Formula; Theory; Remark; Band offset VBM(film) − VBM(substrate) [eV]
NaCl(100) (Fm-3m)/YFeO₃(100) (Pnma) heterojunction; ML-r2SCAN+rVV10 with HSE06 band edges; -; -1.29
BN(100) (F-43m)/Ta₃N₅(001) (Cmcm) heterojunction; ML-r2SCAN+rVV10 with HSE06 band edges; -; 0.45
NaCl(100) (Fm-3m)/Ga₂O₃(100) (C2/m) heterojunction; ML-r2SCAN+rVV10 with HSE06 band edges; -; 0.04
CaZrO₃(010) (Pnma)/SrWO₄(001) (I4₁/a) heterojunction; ML-r2SCAN+rVV10 with HSE06 band edges; -; 1.33
LaAsTe(101) (Pnma)/CdSe(0001)A (P6₃mc) heterojunction; ML-r2SCAN+rVV10 with HSE06 band edges; -; 1.03
PbTiO₃(100) (P4mm)/CaCrO₄(110) (I4₁/amd) heterojunction; ML-r2SCAN+rVV10 with HSE06 band edges; -; 2.10
MoSe₂(0001) (P6₃/mmc)/PbBr₂(001) (Pnma) heterojunction; ML-r2SCAN+rVV10 with HSE06 band edges; -; 1.43
P63/mmc MoSe2(0001) on Pnma CaZrO3(010); ML-r2SCAN+rVV10 with HSE06 band edges; -; 1.44
CdAs₂(100) (I4₁22)/La₂O₃(0001) (P-3m1) heterojunction, coincidence cell 2; ML-r2SCAN+rVV10 with HSE06 band edges; -; 2.26
Ba₂HfS₄(001) (I4/mmm)/SrO₂(001) (I4/mmm) heterojunction; ML-r2SCAN+rVV10 with HSE06 band edges; -; 1.20
BaF₂(111) (Fm-3m)/SrAgSb(10-10) (P-62m) heterojunction; ML-r2SCAN+rVV10 with HSE06 band edges; -; -6.60
In₄Te₃(100) (Pnnm)/Bi₂Al₄O₉(100) (Pbam) heterojunction, coincidence cell 2; ML-r2SCAN+rVV10 with HSE06 band edges; -; 2.71
R-3m RbNdS2(0001) on Cc BiScO3(010); ML-r2SCAN+rVV10 with HSE06 band edges; 4f levels left out; 2.44
TlF(100) (Pbcm)/CaTa₄O₁₁(10-12) (P6₃22) heterojunction; ML-r2SCAN+rVV10 with HSE06 band edges; -; 0.85
Cu₂ZnSiS₄(010) (Pmn2₁)/Si(110) (Fd-3m) heterojunction; ML-r2SCAN+rVV10 with HSE06 band edges; -; -0.78
GeS(001) (Pnma)/Gd₃GaO₆(110) (Cmc2₁) heterojunction; ML-r2SCAN+rVV10 with HSE06 band edges; 4f levels left out; 2.46